Task: estimate the ML-DFT-HSE06 result for sodium aluminum tin phosphide (NaAl₂SnP₃) [R3m].
Answer: predicted band gap 1.41 eV

Q: What does ML-DFT-r2SCAN give for the AuSn/germanium(111) contact?
A: The interface energy is 0.54 J/m².